Learned estimates of DFT results for known or invented materials:

When W3Nb5Li6I12N3O9 [C2/m, No. 12] is calculated with ML-r2SCAN shifted to the HSE06 gap, the direct absorption at 589 nm is 8.8 per μm.
We ran ML-r2SCAN+rVV10 shifted to the HSE06 gap on InZnSrS3 [Pnma, No. 62] and found that its direct absorption at 589 nm is 0.6 per μm.
We ran ML-r2SCAN shifted to the HSE06 gap on Sr15Ti16SnO48 [I4mm] and found that its direct absorption at 589 nm is 0.0 per μm.
When Ni6Zn3Zr6Rb12Sb14 [P1, No. 1] is calculated with ML-r2SCAN+rVV10 shifted to the HSE06 gap, the direct absorption at 589 nm is 27.9 per μm.
We ran ML-r2SCAN+rVV10 shifted to the HSE06 gap on Tl3KCl4 [Im-3m, No. 229] and found that its direct absorption at 589 nm is 0.0 per μm.
When Rb6Mn3At2Br4F6 [Cm] is calculated with ML-r2SCAN+rVV10 shifted to the HSE06 gap, the direct absorption at 589 nm is 0.0 per μm.
We ran ML-r2SCAN shifted to the HSE06 gap on CeCu2K2S4 [Pnma, No. 62] and found that its direct absorption at 589 nm is 17.4 per μm.
We ran ML-r2SCAN shifted to the HSE06 gap on RbFeO3 [Pnma] and found that its direct absorption at 589 nm is 0.0 per μm.
When C6H13N3O9S2 [P-1, No. 2] is calculated with ML-r2SCAN+rVV10 shifted to the HSE06 gap, the direct absorption at 589 nm is 0.0 per μm.
We ran ML-r2SCAN+rVV10 shifted to the HSE06 gap on GeSi2P4 [C2/m, No. 12] and found that its direct absorption at 589 nm is 5.3 per μm.
We ran ML-r2SCAN+rVV10 shifted to the HSE06 gap on SrNa2I2Cl2 [I4/mmm, No. 139] and found that its direct absorption at 589 nm is 0.0 per μm.
We ran ML-r2SCAN+rVV10 shifted to the HSE06 gap on Pb3SrSe4 [I4/mmm, No. 139] and found that its direct absorption at 589 nm is 15.4 per μm.
When IrNi4Lu2Ba3O13 [C2/c, No. 15] is calculated with ML-r2SCAN shifted to the HSE06 gap, the direct absorption at 589 nm is 10.8 per μm.
When C12Na10MnN2O6 [C2/c] is calculated with ML-r2SCAN+rVV10 shifted to the HSE06 gap, the direct absorption at 589 nm is 0.0 per μm.
When BiCrSbO6 [P-31c] is calculated with ML-r2SCAN+U shifted to the HSE06 gap, the direct absorption at 589 nm is 12.1 per μm.
We ran ML-r2SCAN shifted to the HSE06 gap on Pr4N2Te3 [C2/c, No. 15] and found that its direct absorption at 589 nm is 1.3 per μm.